Estimated by a model fitted to DFT

estimated r2SCAN+rVV10 predicts that cubic La(111) on top of rhombohedral Ga2O3(0001) (remark: this method failed a lab check: work of separation) has a separation work of 2.6 J/m^2.
estimated r2SCAN+rVV10 gives Pmmn Cu3Sn(100) on C2/m SrBi2O4(100) (remark: this method failed a lab check: work of separation) a separation work of 0.41 J/m^2.
estimated r2SCAN+rVV10 predicts that hexagonal Nb3Se4(10-10) on top of cubic Ag(100) has a separation work of 1.24 J/m^2.
estimated r2SCAN+rVV10 gives cubic Pt(111) on top of cubic PrB6(111) a separation work of 3.35 J/m^2.
estimated r2SCAN+rVV10 predicts that Pt3Sn(111) on GeO2(0001) (quartz structure) (remark: this method failed a lab check: a work of adhesion's change between two substrates) has an ideal work of separation (W_sep) of 0.5 J/m^2.
estimated r2SCAN+rVV10 predicts that orthorhombic CuSe2(001) on top of orthorhombic CuSbS2(001) (remark: this method failed a lab check: work of separation) has a separation work of 0.61 J/m^2.
estimated r2SCAN+rVV10 predicts that orthorhombic NiSi(001) on top of hexagonal CoSn(10-10) has a separation work of 3.21 J/m^2.
estimated r2SCAN+rVV10 predicts that Pt(001) on Nb-ended Nb2AlC(0001) (211 MAX structure) (remark: this method has passed no lab check, and failed one on pairs that react) has an ideal work of separation (W_sep) of 6.68 J/m^2.
estimated r2SCAN+rVV10 predicts that cubic NdSe(100) on top of tetragonal Ca4As2O(101) (remark: this method failed a lab check: work of separation) has a separation work of 0.92 J/m^2.
estimated r2SCAN+rVV10 predicts that Pm-3m TbHg(110) on Pm-3m BaSnO3(110) (remark: this method failed a lab check: work of separation) has a separation work of 2.64 J/m^2.
estimated r2SCAN+rVV10 predicts that Cmcm ScSi(010) on Cmcm ScGe(111) has a separation work of 1.75 J/m^2.
estimated r2SCAN+rVV10 predicts that cubic HfN(100) on top of cubic ScF3(110) (remark: this method failed a lab check: work of separation) has a separation work of 1.02 J/m^2.
estimated r2SCAN+rVV10 gives cubic ScSb(100) on top of cubic HfW2(100) a separation work of 2.6 J/m^2.
estimated r2SCAN+rVV10 gives cubic NbN(100) on top of orthorhombic Cu3Sn(001) a separation work of 1.47 J/m^2.
estimated r2SCAN+rVV10 gives P4/mmm TiAl(001) on P42/mnm CoGa3(100) a separation work of 4.44 J/m^2.
estimated r2SCAN+rVV10 gives orthorhombic CuSe2(101) on top of cubic Ca4Al6O13(100) (remark: this method failed a lab check: work of separation) a separation work of 0.55 J/m^2.
estimated r2SCAN+rVV10 predicts that hexagonal Hf5Ge3(10-10) on top of TiSi2(010) (Cmcm) has a separation work of 4.18 J/m^2.
estimated r2SCAN+rVV10 predicts that hexagonal Ta2AlC(0001) on top of cubic GdSb(100) has a separation work of 3.11 J/m^2.
estimated r2SCAN+rVV10 gives Im-3m Li(100) on P63/mmc Zr3Al3C5(0001) a separation work of 1.77 J/m^2.
estimated r2SCAN+rVV10 gives Pnma Ru2Si(010) on P63/mmc MnBi(10-10) a separation work of 2.25 J/m^2.
estimated r2SCAN+rVV10 gives cubic RuSi(110) on top of cubic ZrOS(110) a separation work of 1.42 J/m^2.
estimated r2SCAN+rVV10 predicts that monoclinic As2S3(010) on top of orthorhombic LaYO3(100) has a separation work of 0.6 J/m^2.
estimated r2SCAN+rVV10 gives cubic Ni(100) on top of cubic LaRh2(110) a separation work of 3.41 J/m^2.
estimated r2SCAN+rVV10 predicts that orthorhombic TlAgTe(001) on top of rhombohedral B(10-11) has a separation work of 1.68 J/m^2.
estimated r2SCAN+rVV10 predicts that cubic AuZn(100) on top of cubic Pd16S7(110) has a separation work of 3.12 J/m^2.
estimated r2SCAN+rVV10 gives tetragonal Cu2CdGeTe4(001) on top of cubic CsAu(100) a separation work of 0.7 J/m^2.
estimated r2SCAN+rVV10 gives cubic Pd3Sn(111) on top of orthorhombic OsP2(001) (remark: this method failed a lab check: work of separation) a separation work of 2.78 J/m^2.
estimated r2SCAN+rVV10 predicts that Fd-3m LaPt2(111) on Fm-3m YSe(100) has a separation work of 1.55 J/m^2.
estimated r2SCAN+rVV10 gives monoclinic Co2Al9(101) on top of trigonal HfSe2(0001) (remark: this method failed a lab check: work of separation) a separation work of 0.95 J/m^2.
estimated r2SCAN+rVV10 predicts that orthorhombic TaNi3(010) on top of rhombohedral CsICl2(12-32) (remark: this method failed a lab check: work of separation) has a separation work of 1.97 J/m^2.
estimated r2SCAN+rVV10 predicts that tetragonal Gd2BiO2(001) on top of rhombohedral Ba2NF(10-14) (remark: this method failed a lab check: work of separation) has a separation work of 1.8 J/m^2.
estimated r2SCAN+rVV10 gives cubic TiRe(111) on top of cubic TbMg(110) a separation work of 3.09 J/m^2.